According to ML-r2SCAN+rVV10, amorphous Si68N13H16O3 at 2.135 g/cm³ (remark: a learned potential made the glass) has a formation energy of -0.2 eV/atom.
At the ML-r2SCAN+rVV10 level, a-Sn$_{0.49}$Zr$_{0.26}$In$_{0.25}$O$_{1.875}$ (remark: a learned potential made the glass) shows a formation energy of -2.3 eV/atom.
According to ML-r2SCAN+rVV10, amorphous Al40Zn39Si21 oxide (remark: a learned potential made the glass) has a formation energy of -2.6 eV/atom.
At the ML-r2SCAN+rVV10 level, a-B$_6$Cu$_{13}$H$_{28}$Si$_{53}$ (ρ = 2.081 g/cm³) (remark: a learned potential made the glass) shows a formation energy of 0.2 eV/atom.
At the ML-r2SCAN+rVV10 level, a-In$_{0.69}$Ge$_{0.21}$Sn$_{0.1}$O$_{1.655}$ (remark: a learned potential made the glass) shows a formation energy of -1.8 eV/atom.
At the ML-DFT-r2SCAN level, amorphous B$_{22}$Co$_{67}$P$_7$Si$_4$ alloy (remark: a learned potential made the glass) shows a formation energy of -0.1 eV/atom.
According to ML-r2SCAN+rVV10, a-Ge$_5$Se$_{22}$Te$_{73}$ (remark: a learned potential made the glass) has a formation energy of 0.1 eV/atom.
At the ML-r2SCAN+rVV10 level, amorphous As10Sb11Se79 (remark: a learned potential made the glass) shows a formation energy of 0.0 eV/atom.